# Surrogate-model predictions for real and hypothetical materials

1. Fm-3m CaO(100) on Fd-3m Ge(110): ML-r2SCAN+rVV10 with HSE06 band edges valence offset (film less substrate) -2.74 eV
2. Na3Rh(PO4)2 (C2/m, no. 12), (11-2) face, from the bulk band edges: ML-HSE06 ionization energy 6.63 eV
3. Pt (Fm-3m), dilute Cr solute: ML-r2SCAN heat of solution from its element -1.54 eV
4. Cs6BSe4 (Cmcm, no. 63), (013) face: ML-r2SCAN+rVV10 work function 1.74 eV
5. Ca5RuO6 (C2/m), at 300 K: ML-r2SCAN+U isotopically pure lattice thermal conductivity 10.1 W/(m K)
6. HfRu2 (Fd-3m): ML-r2SCAN shear modulus 67 GPa
7. CoSr/amorphous ZrO2 gate stack, interfacial oxygen 4.5 nm⁻²: ML-r2SCAN (remark: a learned potential made the glass; this method failed a lab check) effective work function 3.49 eV
8. KNa3Be2Br8 (Pnma, no. 62): ML-r2SCAN+U+rVV10 electron effective mass 0.36 electron masses
9. SrZnF4 (Pnc2, no. 30): ML-r2SCAN bulk modulus 75 GPa
10. PdBi2/monolayer BiOBr junction: ML-r2SCAN+rVV10 unrelaxed work of separation 0.28 J/m²
11. CuGe9As12Pd2 (C2, no. 5): ML-r2SCAN predicted band gap 0.00 eV
12. CrNi2Rh3 (Cmmm, no. 65): ML-r2SCAN shear modulus 118 GPa
13. Cu2GaSe2S (Cc, no. 9), Se and S on each other's sites, charge: 0: ML-r2SCAN+rVV10 energy to exchange two nearby atoms 0.02 eV
14. Rb2TeS4 (P1, no. 1): ML-r2SCAN, averaged at 300 K mean hole mass 1.84 mₑ
15. Mg2Sc (P-62m, no. 189), (11-21) face: ML-RPBE adsorption energy of O by RPBE -3.04 eV
16. amorphous Mg13Se87: ML-r2SCAN+rVV10 (remark: a learned potential made the glass) Young's modulus 15.6 GPa